These calculated values have been blurred a little, so none is exact

{"compound": "ferroelectric orthorhombic HfO2", "system": "N_O-F_O associate", "method": "approximate HSE06", "association energy ((F_O-N_O)²⁻ from F_O⁻ + N_O⁻, positive means attraction) [eV]": 0.07}
{"compound": "ZnGaInO4", "space_group": "P2/m", "system": "V_In-Hf_In associate, ordered arrangement of the alloy atoms", "method": "approximate HSE06", "remark": "Hf_In–v_In can rearrange into a lower defect", "association energy ((Hf_In-V_In)⁻ from Hf_In⁺ + V_In²⁻, positive means attraction) [eV]": 1.53}